Machine-learning estimates for possibly hypothetical materials (not calculations).

Q: What does an ML model of a dielectric-dependent hybrid + spin-orbit coupling give for the KTaO₃–Ba₀.₅Ca₀.₅Sn₀.₂₅Ge₀.₇₅O₃ heterointerface, pseudomorphic on KSbO₃(001) (remark: this method failed a lab check)?
A: The electron barrier from the first layer into the second is -1.03 eV.

Task: estimate the ML-RPBE result for PuNi3-type PrNi₃(0001) surface.
Answer: adsorption energy of N by RPBE -0.72 eV

Task: estimate the ML-HSE06 + spin-orbit coupling result for the HgₓZn₁₋ₓTe (x = 0.25)–Hg₀.₄₃₇₅Zn₀.₅₆₂₅S₀.₁₂₅Te₀.₈₇₅ heterointerface, pseudomorphic on InP(001) (remark: this method failed a lab check).
Answer: hole barrier from the first layer into the second 0.02 eV

Task: estimate the ML-HSE06 hybrid DFT result for TaRuAs(100) surface (F4̄3m, no. 216) (from the bulk band edges).
Answer: ionization potential 4.44 eV

Task: estimate the ML-r2SCAN meta-GGA result for the amorphous SiO₂/HfO₂ interface modified by an oxide layer of 50 at.% B and 50 at.% Th on a cation basis (remark: a learned potential made the glass; this method failed a lab check; the HfO2 is largely crystalline).
Answer: threshold shift -0.330 V

Task: estimate the ML-r2SCAN+rVV10 with HSE06 band edges result for Sb vacancy in HgGa4Sb4S (R3m) (remark: further charges may be stable).
Answer: transition level above valence band (0/-1) 0.10 eV

Task: estimate the ML-r2SCAN meta-GGA result for RbSbB₂O₆(021) surface (Cc, no. 9).
Answer: surface energy 0.87 J/m2

Task: estimate the ML-r2SCAN with HSE06's shift result for a-Ge₃₃Se₄₂Hf₂₅ (remark: a learned potential made the glass; this method failed a lab check).
Answer: estimated Tauc gap 1.53 eV

Q: What does ML-r2SCAN meta-GGA give for BaZnOPo (Cmcm, no. 63)?
A: The shear modulus is 24.9 GPa.

Q: What does ML-r2SCAN+rVV10 give for C₄H₁₂GaNO (P2₁/c, no. 14)?
A: The estimated band gap is 5.24 eV.

Q: What does ML-r2SCAN meta-GGA give for Tm₅Mg₂₄Nb₇Sn(201) surface (P4̄, no. 81)?
A: The surface energy is 1.11 J/m2.

Q: What does ML-r2SCAN with HSE06's shift give for amorphous 55Al₂O₃–26.4SiO₂–18.6ZrO₂ (mol%) (remark: a learned potential made the glass; this method failed a lab check)?
A: The estimated Tauc gap is 5.69 eV.

Q: What does ML-r2SCAN meta-GGA give for the interface between Cd₃Ni and a-ZrO₂ (remark: a learned potential made the glass; this method failed a lab check)?
A: The effective work function is 3.88 eV.

Task: estimate the ML-r2SCAN and r2SCAN+rVV10 result for AsP (C222₁, no. 20).
Answer: static dielectric constant 12.1

Q: What does ML-r2SCAN+rVV10 give for amorphous Si14In5Se81 (remark: a learned potential made the glass)?
A: The density is 4.01 g/cm³.

Task: estimate the ML-r2SCAN meta-GGA result for crystalline Nb3Ir on amorphous Al2O3 (remark: a learned potential made the glass; this method failed a lab check).
Answer: effective work function 4.14 eV